ML-r²SCAN with HSE06's shift predicts that amorphous Hf23.5W7.4O69.1 (remark: a learned potential made the glass; this method failed a lab check) has a predicted Tauc gap of 4.15 eV. ML-r²SCAN with HSE06's shift gives amorphous Zr26.2Ti5.9Al4.8O46N17 (remark: a learned potential made the glass; this method failed a lab check) a predicted Tauc gap of 3.39 eV.